Estimates, from a fitted model

# ML-estimated C33 [GPa]; ML-estimated volume per atom [Å³ per atom]; ML-estimated enthalpy of formation [eV atom⁻¹]; ML-estimated highest phonon frequency [cm⁻¹]; ML-estimated linear thermal expansion coefficient [10⁻⁶/K]
P63/mmc Se2O: 44.3 22 -0.33 590 26.1
F2: 11.0 15.2 -0.22 1108 44.1
Ge2V: 332 14.9 -0.17 288 13.1
N3Si: 225 11.8 -0.24 1473 10.2
BaSiWO6: 147 14.0 -2.85 1088 7.3
La1.92Ca0.08CuO4: 255 13.7 -2.95 576 12.7
CaCe4Se2ClF9: 111 16.9 -3.83 445 15.5